Neural-network predictions for possibly hypothetical materials (not calculations).

Formula; Space group; Case; Functional; Remark; Acceptor ionization energy (0/1-) [eV]
BaVSe4; P-1; Ge on V's site; ML-r2SCAN+rVV10 with HSE06 band edges; further charges may be stable; 0.69
HfCa3O5; C2/m; oxygen self-interstitial; ML-r2SCAN+rVV10 with HSE06 band edges; further charges may be stable; 2.13
GaSc3O6; R-3; substitutional nickel on the scandium site; ML-HSE; further charges may be stable; 1.44
Ga2AsSb; P-4m2; Mg on Ga's site; ML-HSE; further charges may be stable; 0.02
HgZnS2; P3m1; P on S's site; ML-r2SCAN+rVV10 with HSE06 band edges; further charges may be stable; 0.44
ZnLa2BaO5; I4/mcm; substitutional europium on the lanthanum site; ML-HSE; further charges may be stable; 2.79
SrP3; C2/m; substitutional carbon on the phosphorus site; ML-HSE; further charges may be stable; 0.44
Sr4Li4Sb3As; P63/mmc; antimony vacancy; ML-r2SCAN with HSE06 band edges; further charges may be stable; 1.63
Be3ZnSe4; P-43m; substitutional nickel on the zinc site; ML-HSE; further charges may be stable; 2.01
RhSbSe; P213; substitutional nitrogen on the selenium site; ML-HSE; further charges may be stable; 0.60
SrLa2Ta2O9; Cmc21; Ta vacancy; ML-r2SCAN with HSE06 band edges; further charges may be stable; 1.51
PdSiS3; C2/m; silicon on the sulfur site; ML-r2SCAN+rVV10 with HSE06 band edges; further charges may be stable; 1.70